Rough figures, taken from calculations and perturbed at random

GaN (P63mc), In_Ga with a neighbouring V_Ga [-3], wurtzite by approximate r2SCAN → energy barrier for diffusion (excluding formation) (within the (0 0 1) plane) 2.18 eV
periclase (MgO), complex of B substituting for Mg and the Mg vacancy by approximate HSE06 → defect-pair binding energy for B_Mg(+1) + v_Mg(-1) → B_Mg–v_Mg(0) 1.47 eV